# Estimates from a network trained on simulations for real and hypothetical materials (not simulated directly)

When the junction between Pb$_{0.5}$Ca$_{0.5}$HfO$_{3}$ and PbZrO$_{3}$ on Ba$_{0.5}$Ca$_{0.5}$SnO$_{3}$(001) is calculated with an ML model of a dielectric-dependent hybrid+SOC (remark: this method failed a lab check), the valence band lineup (Ca$_{0.5}$Pb$_{0.5}$HfO$_{3}$ measured from PbZrO$_{3}$) is 0.22 eV.

When InCd2AuTe4 (space group Pc, monoclinic) (temperature: 300) is calculated with ML-r²SCAN, the average LTC at 300 K excluding isotope scattering, from r2SCAN Boltzmann transport calculations is 0.47 W/(m·K).

We ran ML-r²SCAN on a dilute Cd solute in body-centered tetragonal In and found that its E$_{sol}$ relative to the pure solute element is 0.19 eV.

We ran ML-r2SCAN with HSE06 band edges on the AlGaN$_{2}$ (0001)/Pt$_{2}$Te$_{3}$ interface (remark: this method failed a lab check) and found that its electron injection barrier is 1.11 eV.

We ran ML-r²SCAN on CaMg2Pd4In (space group R-3m) and found that its Drude plasma energy ħΩ_p is 6.00 eV.

We ran ML-r2SCAN with HSE06 band edges on the O$_{F}$ defect in InOF (space group P4/nmm, tetragonal) (remark: further charges may be stable) and found that its (−/0) thermodynamic transition level above the valence band edge is 1.30 eV.

When Si$_{0.72}$Y$_{0.28}$O$_{1.86}$ glass is calculated with ML-HSE06 (remark: a learned potential made the glass), the predicted bandgap with tail states is 5.86 eV.

We ran ML-r²SCAN on Ba$_{3}$Zn$_{2}$O$_{5}$ (space group Cm, monoclinic) and found that its heat of formation is -2.31 eV per atom.